Surrogate-model predictions

According to estimated r²SCAN+rVV10, Pd(111) on ReB2(11−20) (rhenium diboride structure) (remark: this method has passed no lab check, and failed one on pairs that react) has an ideal work of separation (W_sep) of 4.6 J m-2. At the estimated r²SCAN+rVV10 level, FeNi3 (111) on top of ZnTe (111)B (remark: this method failed a lab check: work of separation) shows a separation work of 1.74 J m-2. At the estimated r²SCAN+rVV10 level, AuSn4 (001) on top of Fe2B (211) shows a separation work of 2.09 J m-2. At the estimated r²SCAN+rVV10 level, PbF2 (111) on top of rhombohedral Al2O3 (0001) shows a separation work of 1.5 J m-2. According to estimated r²SCAN+rVV10, Ta2N (0001) on top of trigonal La2O3 (0001) (remark: this method failed a lab check: work of separation) has a separation work of 2.25 J m-2. At the estimated r²SCAN+rVV10 level, ScNi2 (100) on top of CoGa (110) shows a separation work of 3.51 J m-2. According to estimated r²SCAN+rVV10, TiO2 (100) (P4_2/mnm) on top of Al4CO4 (010) has a separation work of 1.21 J m-2. According to estimated r²SCAN+rVV10, FeP2 (001) on top of CaMgC2O6 (10-11) has a separation work of 0.79 J m-2. At the estimated r²SCAN+rVV10 level, BaBiO3 (111) on top of MgGeAs2 (001) shows a separation work of 2.19 J m-2. At the estimated r²SCAN+rVV10 level, Ti (0001) on top of FeNi3 (100) shows a separation work of 6.09 J m-2. According to estimated r²SCAN+rVV10, VP (10-10) on top of SrMg2Bi2 (0001) (remark: this method failed a lab check: work of separation) has a separation work of 0.85 J m-2. At the estimated r²SCAN+rVV10 level, NbPd3 (112) on top of Ta2GaC (0001) shows a separation work of 4.82 J m-2. According to estimated r²SCAN+rVV10, Mo (110) deposited on SrMoO3 (110) (cubic perovskite type) (remark: this method has passed no lab check, and failed one on pairs that react) has an ideal work of separation (W_sep) of 2.9 J m-2. At the estimated r²SCAN+rVV10 level, R-3m Ca2Pt3O8(0001) on Fm-3m SnF3(111) shows a separation work of 1.2 J m-2. At the estimated r²SCAN+rVV10 level, R-3m PdCoO2(01-15) on P-421m BaS3(001) (remark: this method failed a lab check: work of separation) shows a separation work of 1.36 J m-2. According to estimated r²SCAN+rVV10, Cmcm TlI(111) on Pm-3m CsPbF3(100) has a separation work of 0.29 J m-2. According to estimated r²SCAN+rVV10, Hf (10-11) on top of LaOS (110) (remark: this method failed a lab check: work of separation) has a separation work of 2.6 J m-2. According to estimated r²SCAN+rVV10, Ti3AlC (100) on top of TaP (001) has a separation work of 4.4 J m-2. According to estimated r²SCAN+rVV10, V2GaC (0001) on top of WSe2 (0001) (remark: this method failed a lab check: work of separation) has a separation work of 1.56 J m-2. According to estimated r²SCAN+rVV10, ZrTe3 (001) on top of ZrW2 (100) has a separation work of 2.44 J m-2. According to estimated r²SCAN+rVV10, Pm-3n V3Si(100) on I-43d Bi4Ge3O12(100) (remark: this method failed a lab check: work of separation) has a separation work of 2.58 J m-2. According to estimated r²SCAN+rVV10, Pb2ZrTiO6 (100) [perovskite (110)] on top of YScO3 (001) has a separation work of 3.2 J m-2. According to estimated r²SCAN+rVV10, TiO2 (112) (I4_1/amd) on top of cubic ZnS (110) has a separation work of 0.69 J m-2. According to estimated r²SCAN+rVV10, Y2BiO2 (001) on top of CaO (100) (remark: this method failed a lab check: work of separation) has a separation work of 0.49 J m-2. According to estimated r²SCAN+rVV10, NbGe2 (0001) on top of bcc W (100) has a separation work of 4.66 J m-2. According to estimated r²SCAN+rVV10, Pd7Se4 (010) on top of Nb3Si2 (100) has a separation work of 3.83 J m-2. At the estimated r²SCAN+rVV10 level, Ir2P (100) on top of Ho (10-10) shows a separation work of 5.06 J m-2. According to estimated r²SCAN+rVV10, TaNi3 (010) on top of NbTe4 (111) has a separation work of 3.06 J m-2. At the estimated r²SCAN+rVV10 level, Fddd TiGe2(010) on Fm-3m Ni(111) shows a separation work of 3.24 J m-2. At the estimated r²SCAN+rVV10 level, TiW (100) [bcc (100)] on top of Ni2Si (101) shows a separation work of 4.44 J m-2. At the estimated r²SCAN+rVV10 level, Bi2MgO6 (110) on top of CsPbF3 (110) shows a separation work of 1.23 J m-2. At the estimated r²SCAN+rVV10 level, AlB2-type YSi2 (11-20) on top of Ti2Se (010) shows a separation work of 2.17 J m-2.